Surrogate-model predictions for materials that may not exist (not simulated directly):

With ML-r2SCAN+rVV10 with HSE06 band edges, we obtain for the NiTe2–ML HfS2 interface (remark: this method failed a lab check) an electron barrier of 0.3 eV.